# Machine-learning estimates for materials that may not exist

Compound, Method, Remark, Formation energy per atom [eV/atom]
"SiO2-Ta2O5-Y2O3-La2O3 glass (14.2 mol% Y2O3, 13.5 mol% Ta2O5 and 7.4 mol% La2O3, balance SiO2)", ML-r2SCAN, a learned potential made the glass, -3.2
Se53Ge47 glass, ML-r2SCAN+D3, a learned potential made the glass, -0.1
Ge56S32Se12 glass, ML-r2SCAN+D3, a learned potential made the glass, -0.1
Al0.51Si0.35La0.14OxNy glass (N/(N+O) = 0.34), ML-r2SCAN, a learned potential made the glass, -2.5